The ML-estimated volume per atom of Tl2U3Mo6 is of order 19.6 Å³.

The ML-estimated volume per atom of Rb3PaF8 (I4/mmm) is of order 17.9 Å³.

The ML-estimated volume per atom of Tb2CuTe2U2O14 is of order 14.2 Å³.